Predictions of a model fitted to DFT (not calculations):

Formula; Method; Remark; Hole barrier from Al0.0625Ga0.9375As0.3125P0.6875 into In0.1875Al0.8125P [eV]
junction between Al0.0625Ga0.9375As0.3125P0.6875 and InAlP (18.75% In) grown on Ge(110); ML-HSE06 + SOC; this method failed a lab check; 0.61